Approximate values from a learned model for possibly hypothetical materials (not calculations).

Within ML-r2SCAN+U, the (310) surface of Cr3Mo2O12 (Pbcn) is found to have an ionization potential of 7.35 eV.

the Ba3ZnGa(010) surface (No. 26) was studied in ML-r2SCAN, where its work function equals 2.19 eV.

Within ML-r2SCAN and r2SCAN+rVV10, Ag2MgSnTe4 (No. 82) is found to have a clamped-ion dielectric permittivity ε(∞) of 9.3.

the ZnAu2F8(101) surface (No. 124) was studied in ML-r2SCAN, where its surface formation energy equals 0.29 J/m^2.

Mg14.1La13.7Zr12.5O59.7 glass was studied in ML-r2SCAN+rVV10 (remark: a learned potential made the glass), where its tensile modulus equals 108 GPa.

Y2Nb3Si4 (No. 62) was studied in ML-r2SCAN, where its incompressibility equals 145 GPa.

Within ML-r2SCAN on a learned potential's paths, interstitial Sr diffusion in Sr6PtCu (No. 163) (path: the easiest) is found to have a migration energy of 0.24 eV.

Zn20.3Ga19.4In4.4O55.9 glass was studied in ML-r2SCAN+rVV10 (remark: a learned potential made the glass), where its formation energy equals -1.79 eV atom⁻¹.

Within ML-r2SCAN+rVV10, the Bi2Sn2O5(112) surface (No. 115) is found to have a work function of 3.85 eV.

Within ML-PBEsol+SOC, Ti5Ru4Rh (No. 123) is found to have an electron-phonon resistivity at 300 K of 12.2 μΩ cm.

Within ML-r2SCAN, the NaLiMnSe2(0001) surface (No. 156) is found to have a surface formation energy of 0.35 J/m^2.

Within ML-r2SCAN with HSE06 band edges, a ReSi/CdS(000-1) stack (remark: this method failed a lab check) is found to have an n-SBH of 0.47 eV.